At the ML-r2SCAN level, a (100)-oriented ScCoC₂ surface (Amm2) shows a workfunction of 2.29 eV.
According to ML-r2SCAN, Ti₃AuMo₂ (P4/mmm) has a predicted bandgap of 0.00 eV.
According to ML-r2SCAN, K₇I₈ (C2) has a high-frequency dielectric constant of 2.85.
According to ML-r2SCAN, Ti9W9Re8Tc6 (Fm-3m) has a ΔEf of -0.36 eV atom⁻¹.
At the ML-r2SCAN level, glassy Hf₁₈Al₇.₅Ti₆.₅Sr₃.₉O₆₄.₁ (remark: a learned potential made the glass) shows a static relative permittivity of 17.1.
At the ML-GW (G₀W₀@r2SCAN) level, Ba2Hg3Br6Cl4 (P4mm) shows a predicted bandgap of 3.75 eV.
According to ML-r2SCAN, glassy Si/In-doped Al₂O₃ (13 cation % Si and 8 cation % In) (remark: a learned potential made the glass) has a static relative permittivity of 8.6.
According to ML-r2SCAN, a (0001)-oriented KW₇N₁₂ surface (P3̄1m) has a workfunction of 2.40 eV.
At the ML-r2SCAN+rVV10 with HSE06 band edges level, monolayer h-BN on Ga(010) (remark: this method failed a lab check) shows an electron barrier height of 3.26 eV.
According to ML-r2SCAN+rVV10, the (001) surface of Ag3SbSe3 (C2/c) has a surface energy per unit area of 0.38 J m⁻².
At the ML-r2SCAN level, the (011) surface of Ag2CO3 (P212121) shows a surface energy per unit area of 0.40 J m⁻².
According to ML-r2SCAN+rVV10, the SrIn₂O₄ (001)/InGaN₂ (100) [wurtzite (11-20)] interface (remark: this method failed a lab check) has an interface separation energy of 1.89 J m⁻².
At the ML-r2SCAN+rVV10 with HSE06 band edges level, the Zn (0001)/single-layer SnO contact (remark: this method failed a lab check) shows an electron barrier height of 1.63 eV.
According to ML-r2SCAN with HSE06 band edges, ZnO (0001̄) with a Tb overlayer (remark: this method failed a lab check; 4f levels left out) has an electron barrier height of -0.10 eV.
At the ML-r2SCAN level, glassy Si₂₁.₅Sr₁₀.₂Sc₅.₅Ti₂O₅₂.₄N₈.₅ (remark: a learned potential made the glass) shows a predicted electronic band gap taking tail states into account of 3.11 eV.
At the ML-r2SCAN+rVV10 with HSE06 band edges level, the Co (101̄0)/single-layer GaSe contact (remark: this method failed a lab check) shows an electron barrier height of 0.76 eV.
At the ML-HSE06 with spin–orbit coupling level, the In₀.₁₈₇₅Al₀.₁₈₇₅Ga₀.₆₂₅As/MgS heterojunction, strained to InP (110) (remark: this method failed a lab check) shows a VBO (In₀.₁₈₇₅Al₀.₁₈₇₅Ga₀.₆₂₅As − MgS) of 2.34 eV.
According to ML-r2SCAN, a film of crystalline Cu₃Sr on amorphous ZrO₂ (remark: a learned potential made the glass; this method failed a lab check) has an effective gate work function φm,eff of 3.56 eV.
At the ML-r2SCAN+rVV10 level, glassy In₁₇.₄Sn₁₂.₃Mg₉.₉O₆₀.₅ (remark: a learned potential made the glass) shows a gravimetric density of 6.11 g/cm^3.
At the ML-r2SCAN with HSE06's shift level, amorphous As42Ge32Se26 (remark: a learned potential made the glass; this method failed a lab check) shows a predicted optical band gap (Tauc) of 0.79 eV.
At the ML-r2SCAN+rVV10 with HSE06 band edges level, the Sn (100)/single-layer WSSe (Se side down) contact (remark: this method failed a lab check) shows an electron barrier height of 1.04 eV.
At the ML-r2SCAN level, melt-quenched amorphous iron-boron-phosphorus (69 at.% Fe, 15 at.% B and 16 at.% P) (remark: a learned potential made the glass) shows a formation energy per atom of -0.09 eV atom⁻¹.
At the ML-r2SCAN+rVV10 level, glassy Al₂₆.₆Ta₈Hf₁.₈O₆₃.₆ (remark: a learned potential made the glass) shows a gravimetric density of 5.08 g/cm^3.
At the ML-r2SCAN level, a (021)-oriented Ca₃Ga₃Ge₂ surface (Cmcm) shows a surface energy per unit area of 0.73 J m⁻².
At the ML-r2SCAN+rVV10 level, the hexagonal Co (0001)/AgLaOS (001) interface (remark: this method failed a lab check) shows an interface separation energy of 1.86 J m⁻².
At the ML-PBEsol level, Hf₄Sc₇P₈N (P1) shows a predicted bandgap of 0.00 eV.
According to ML-r2SCAN, the (211) surface of Hf2ZrIr2 (P4/mbm) has a surface energy per unit area of 1.94 J m⁻².
At the ML-r2SCAN+rVV10 level, Ba2MgBi2 (Pnma) (temperature: 300) shows a r2SCAN-BTE orientationally averaged lattice thermal conductivity at 300 K in the isotopically pure limit of 0.83 W/m-K.
At the ML-r2SCAN+rVV10 with HSE06 band edges level, monolayer HfSe2 on Zn(10-10) (remark: this method failed a lab check) shows an electron barrier height of 0.24 eV.
According to ML-r2SCAN, VAsN₂O₂ (P1) has a high-frequency dielectric constant of 6.25.
At the ML-HSE06 level, a native Mg interstitial (Mgᵢ) in MgSiSb₂ (I4̄2d) (remark: further charges may be stable) shows a transition level ε(1+/0) measured from the VBM of 1.21 eV.
At the ML-r2SCAN+rVV10 level, glassy Al₁₇.₇Si₈.₅Hf₇Sc₃.₇O₆₃.₁ (remark: a learned potential made the glass) shows a modulus of elasticity of 124 GPa.